Surrogate-model predictions

Compound	System	Theory	Stabilization energy of the pair in La_Al(0) + Al_i(+1) → La_Al–Al_i(+1) [eV]
θ-Al2O3	La on Al's site next to interstitial Al	ML-predicted HSE06	0.49